Neural-network predictions for possibly hypothetical materials (not first-principles results):

Sr7BiW16O48 in P1 was studied in ML-r²SCAN+U, where its vibrational contribution to the free energy at 50 K equals 65.8 meV/atom.
Ca6SiO8 in Fm-3m was studied in ML-DFT-r2SCAN, where its vibrational contribution to the free energy at 50 K equals 63.8 meV/atom.
Within ML-r²SCAN+rVV10, Ba3Sb2Si in P-62m is found to have a vibrational contribution to the free energy at 50 K of 17.9 meV/atom.
Ta2Ir2TiBi in I-42d was studied in ML-DFT-r2SCAN, where its vibrational contribution to the free energy at 50 K equals 26.9 meV/atom.
Within ML-r²SCAN+rVV10, FrSc5Se8 in C2/m is found to have a vibrational contribution to the free energy at 50 K of 27.9 meV/atom.
Within ML-DFT-r2SCAN, ScSb5 in Immm is found to have a vibrational contribution to the free energy at 50 K of 19.1 meV/atom.
Within ML-r²SCAN+rVV10, InBe in Cmcm is found to have a vibrational contribution to the free energy at 50 K of 45.9 meV/atom.
Within ML-r²SCAN+rVV10, MgSb2Te4 in C2/m is found to have a vibrational contribution to the free energy at 50 K of 17.8 meV/atom.
Mo2O3(PO4)2 in Pmc2_1 was studied in ML-DFT-r2SCAN, where its vibrational contribution to the free energy at 50 K equals 91.1 meV/atom.
CsHo2S4 in P-1 was studied in ML-r²SCAN+rVV10, where its vibrational contribution to the free energy at 50 K equals 30.9 meV/atom.
Within ML-DFT-r2SCAN, Nd2O2S in Pnnm is found to have a vibrational contribution to the free energy at 50 K of 47.3 meV/atom.
Within ML-DFT-r2SCAN, CuHoF6 in R-3 is found to have a vibrational contribution to the free energy at 50 K of 50.9 meV/atom.
KSc4Bi3S11 in P21/c was studied in ML-r²SCAN+rVV10, where its vibrational contribution to the free energy at 50 K equals 34.8 meV/atom.
Within ML-DFT-r2SCAN, MgWO4·H2O in C2/c is found to have a vibrational contribution to the free energy at 50 K of 127.6 meV/atom.
Within ML-r²SCAN+U, Ca2FeO3Cl in P4/nmm is found to have a vibrational contribution to the free energy at 50 K of 53.2 meV/atom.
Within ML-DFT-r2SCAN, Hf2N in P-31m is found to have a vibrational contribution to the free energy at 50 K of 47.7 meV/atom.
Within ML-r²SCAN+rVV10, K4Rb9B3As12 in Pnnm is found to have a vibrational contribution to the free energy at 50 K of 27.4 meV/atom.
Within ML-r²SCAN+U, BaPdF4 in Cmc2_1 is found to have a vibrational contribution to the free energy at 50 K of 39.7 meV/atom.
Within ML-DFT-r2SCAN, Ba7Sc(FeO3)6 in R-3 is found to have a vibrational contribution to the free energy at 50 K of 52.8 meV/atom.
Within ML-DFT-r2SCAN, Ta2Al in P4_2/mnm is found to have a vibrational contribution to the free energy at 50 K of 34.9 meV/atom.
Nd2Al3Ga8Rh3O24 in C2/c was studied in ML-DFT-r2SCAN, where its vibrational contribution to the free energy at 50 K equals 74.2 meV/atom.
Within ML-DFT-r2SCAN, AgMnAsS3 in C222 is found to have a vibrational contribution to the free energy at 50 K of 32.9 meV/atom.
Li4PbO4 in Cmcm was studied in ML-DFT-r2SCAN, where its vibrational contribution to the free energy at 50 K equals 71.2 meV/atom.
Mn2Al3CrO8 in R-3m was studied in ML-r²SCAN+U, where its vibrational contribution to the free energy at 50 K equals 79.6 meV/atom.
La2CoFeO6 in P21/c was studied in ML-r²SCAN+U, where its vibrational contribution to the free energy at 50 K equals 58.8 meV/atom.
Within ML-r²SCAN+rVV10, RbLaSe2 in R-3m is found to have a vibrational contribution to the free energy at 50 K of 18.5 meV/atom.
ScIn2Ga2AgS8 in P2_1/c was studied in ML-DFT-r2SCAN, where its vibrational contribution to the free energy at 50 K equals 36.6 meV/atom.
BiMgGaS4 in P4/nnc was studied in ML-r²SCAN+rVV10, where its vibrational contribution to the free energy at 50 K equals 36.9 meV/atom.
NdCrO3 in Pnma was studied in ML-r²SCAN+U, where its vibrational contribution to the free energy at 50 K equals 65.8 meV/atom.
Within ML-DFT-r2SCAN, Cu2CdGeTe2S2 in C2 is found to have a vibrational contribution to the free energy at 50 K of 27.9 meV/atom.
YAsO3 in R3m was studied in ML-DFT-r2SCAN, where its vibrational contribution to the free energy at 50 K equals 61.4 meV/atom.
Na3BSb2 in C2/c was studied in ML-r²SCAN+rVV10, where its vibrational contribution to the free energy at 50 K equals 33.5 meV/atom.